## monoclinic Ga5Ir2La5 (space group C2/m)
ML-r²SCAN results
hyperbolic window width: 0.00 eV

## orthorhombic Ta4Mg4Ba3 (space group Immm)
ML-r²SCAN results
hyperbolic window width: 0.00 eV